Estimates, from a fitted model

# ML-estimated total thermal conductivity [W/(cm K)]; ML-estimated atomic volume [Å³]; ML-estimated melting point [K]; ML-estimated enthalpy of formation from the elements [eV/atom]
As1.7Hg0.3S3 0.011 23.3 670 -0.17
Li2ZrSO6 0.031 10.81 1400 -2.56
Li₃CrH₆ 0.040 8.24 750 -0.26
Al₅Ho₃O₁₂ 0.09 10.75 2300 -3.67
Eu₅Zr₂Mo₃O₁₆ 0.032 13.23 2000 -3.07
Ga₃Ag₄SbS₈ 0.0039 22.1 1100 -0.53
Lu₃Al₄GaO₁₂ 0.051 10.61 2100 -3.51
Na₃VSnSe₆ 0.0067 26.4 810 -0.85
TlTeP₂Cl₁₁ 0.0054 29.1 380 -0.79
ZnHo₂Se₄ 0.020 26.3 1700 -1.74
H₂SnO₃ [C2/c, monoclinic] 0.061 9.11 1100 -1.47
Na₂GeAsO₆ 0.045 11.82 1300 -1.93
Yb₃In₅O₁₂ 0.060 13.18 2300 -2.66
SrFe₀.₈Ni₀.₂O₃ 0.039 11.63 1700 -2.23
SrGa2GeSe6 0.0070 25.8 1100 -0.97
Ca2.63Ho1.37Sb3 0.015 29.8 1900 -1.19
NaEu₉Ga₄O₂₀ 0.036 13.76 2000 -3.05
CsDyO₂ 0.020 18.56 2000 -2.98
BeZn₂Sb₂ 0.041 21.8 1000 -0.08
Cs0.8K1.2SiSe4 0.0061 32.2 870 -1.01
AgIn5O8 0.066 13.26 1800 -1.70
B₁.₂Sb₂.₈S₁₃Cu₁₂ 0.0068 18.04 990 -0.32
Nd₃TcO₈ 0.020 13.68 2000 -3.05
SrY₂Se₄ 0.018 27.3 1800 -2.22